Estimates, from a fitted model

Columns: ML-estimated coefficient of linear thermal expansion [ppm/°C]; ML-estimated volume modulus [GPa]
Mg9Gd6Pr3Si8 13, 64
NiAl2Te4 12, 31
PdBr4 29, 15
O2SiV5 10, 220
AsHC2SN4 23, 15
O6Ta2Te 4.9, 120
P42nm CrSnNbO6 5.4, 200
CsH3TeSe5 27, 14
Nd0.79Lu0.21VO4 4.6, 120
Mn0.11Ir0.89 7.6, 310
MgAg0.855Li0.095Sb 19, 53
Fe4TbGe2 12, 120
GaYbSi 14, 72
Bi6Te2S15 14, 31
ScRb3Si2O7 12, 78
AlTi2O 10, 150